magnesium germanium nitride (MgGeN$_2$) (I-42d), Mn incorporated on the Mg sublattice
functional: ML-hybrid DFT (HSE06)
remark: further charges may be stable
(+/0) level relative to the valence band maximum: 1.07 eV

CuAu$_{31}$S$_{16}$ (R-3m), temperature: 300
functional: ML-r2SCAN+rVV10
r2SCAN-BTE orientationally averaged lattice thermal conductivity at 300 K in the isotopically pure limit: 0.82 W/m·K

SiO$_2$/HfO$_2$ (amorphous, oxide dipole layer with In/Mo = 50/50)
functional: ML-DFT (r2SCAN)
remark: a learned potential made the glass; this method failed a lab check; the HfO2 is largely crystalline
ΔV$_{th}$: -0.205 V

Sr$_2$Ga$_3$ (P-3m1)
functional: ML-r2SCAN+rVV10
shear elastic modulus: 22.9 GPa

Hf$_3$Ni/a-HfO$_2$, interfacial oxygen 2 nm⁻²
functional: ML-DFT (r2SCAN)
remark: a learned potential made the glass; this method failed a lab check
EWF: 3.53 eV

BiFeO$_3$(11-20) [R3c]/MoTe$_2$(0001) [P6$_3$/mmc]
functional: ML-r2SCAN+rVV10 with HSE06 band edges
valence band offset of the film with respect to the substrate: -1.72 eV

N$_{14}$H$_{10}$O$_6$U (C2/m)
functional: ML-r2SCAN+rVV10
hole effective mass: 10.9 m_0

Sr$_4$AgMn$_3$O$_{12}$ (Im-3m), neutral O vacancy, μ_O at the O-rich limit
functional: ML-DFT (r2SCAN)
E$_{form}$: 0.42 eV

Cu$_2$Au$_2$Zn$_3$ (R-3m), (01-18) surface
functional: ML-DFT (r2SCAN)
E$_{vac}$ − E$_F$: 4.68 eV

BaV6 (P-3m1)
functional: ML-DFT (r2SCAN)
room-temperature resistivity: 98 μΩ-cm

ordered Cs$_{2.5}$K$_{2.5}$Cl$_3$F$_2$ (Fddd)
functional: ML-r2SCAN+rVV10
predicted bandgap energy: 5.64 eV

C13H11BrO3 (P21)
functional: ML-r2SCAN+rVV10
formation energy per atom: -0.18 eV atom⁻¹

Tl2CeCl6 (Fm-3m)
functional: ML-r2SCAN+rVV10
conduction-band effective mass: 26.8 m_0

Sr$_3$CuBiO$_6$ (R-3c)
functional: ML-DFT (r2SCAN)
predicted bandgap energy: 0.62 eV

melt-quenched amorphous Si$_{0.62}$B$_{0.23}$Al$_{0.15}$O$_x$N$_y$ (N/(N+O) = 0.26)
functional: ML-r2SCAN+rVV10
remark: a learned potential made the glass
Young's modulus of elasticity: 97 GPa

BaCu$_2$S$_2$(001) [Pnma]/CaTiO$_3$(001) [Pnma]
functional: ML-r2SCAN+rVV10 with HSE06 band edges
valence band offset of the film with respect to the substrate: 2.90 eV